Rough figures, taken from calculations and perturbed at random

{"formula": "zinc-blende GaAs", "sg": "F-43m", "case": "Te on As's site next to a vacancy of Ga", "xc": "approximate hybrid DFT (HSE06)", "remark": "v_Ga can rearrange into a lower defect", "E_bind (positive means attraction) for Te_As^+1 + Vac_Ga^-3 → (Te_As–Vac_Ga)^-2 [eV]": 1.18}
{"formula": "MgO", "sg": "Fm-3m", "case": "Pd migration by the interstitial mechanism, rock-salt, charge 0", "xc": "approximate DFT (r2SCAN)", "E_mig for 3D diffusion [eV]": 0.01}
{"formula": "monoclinic ZrO2", "sg": "P21/c", "case": "Ga on Zr's site next to Ti on Zr's site", "xc": "approximate hybrid DFT (HSE06)", "E_bind (positive means attraction) for neutral defects [eV]": -0.28}
{"formula": "α-Al2O3", "sg": "R-3c", "case": "Hf on Al's site next to Y on Al's site", "xc": "approximate hybrid DFT (HSE06)", "E_bind (positive means attraction) for Hf_Al^0 + Y_Al^0 → (Hf_Al–Y_Al)^0 [eV]": 0.98}
{"formula": "β-Ga2O3", "sg": "C2/m", "case": "Cr_i diffusion, charge state +3, unpaired electrons: 3", "xc": "approximate DFT (r2SCAN)", "remark": "In r2SCAN a form with the displaced host atom further from the guest, or the host further rearranged, lies up to 0.3 eV below the lowest compact form; By the program's test, r2SCAN's top is a crossing of two electronic states, and not a smooth saddle", "migration energy along [0 0 1] [eV]": 1.32}
{"formula": "molybdenite (MoS2)", "sg": "P63/mmc", "case": "molybdenum divacancy (VMo–VMo)", "xc": "approximate hybrid DFT (HSE06)", "remark": "v_Mo–v_Mo(-3) may not be converged; v_Mo–v_Mo can rearrange into a lower defect; v_Mo(-3) may not be converged", "E_bind (positive means attraction) for E_F at the CBM [eV]": 1.01}
{"formula": "zinc-blende BN", "sg": "F-43m", "case": "Br_i diffusion, charge state +1", "xc": "approximate DFT (r2SCAN)", "E_mig for 3D diffusion [eV]": 5.85}
{"formula": "HfZrO4", "sg": "Pc", "case": "La on Hf's site next to N on O's site, an ordered alloy", "xc": "approximate hybrid DFT (HSE06)", "E_bind (positive means attraction) for La_Hf^-1 + N_O^-1 → (La_Hf–N_O)^-2 [eV]": -0.61}
{"formula": "4H-SiC", "sg": "P63mc", "case": "vacancy of Si next to interstitial H", "xc": "approximate hybrid DFT (HSE06)", "remark": "v_Si–H_i(+1) can rearrange into a lower defect; v_Si–H_i can rearrange into a lower defect; at or just beyond a band edge in HSE06", "charge-state transition level (+1/0) referenced to the VBM [eV]": 0.31}
{"formula": "w-AlN", "case": "Ga-S pair (GaAl–SN)", "xc": "approximate hybrid DFT (HSE06)", "charge-state transition level (+1/0) referenced to the VBM [eV]": 5.48}
{"formula": "hafnon (HfSiO4)", "case": "Si-Y pair (SiHf–YHf)", "xc": "approximate hybrid DFT (HSE06)", "remark": "the host may rearrange around Si_Hf–Y_Hf(+1)", "charge-state transition level (+1/0) referenced to the VBM [eV]": 0.7}
{"formula": "hexagonal GaN", "case": "C-P pair (CN–PN)", "xc": "approximate hybrid DFT (HSE06)", "charge-state transition level (0/−1) referenced to the VBM [eV]": 1.53}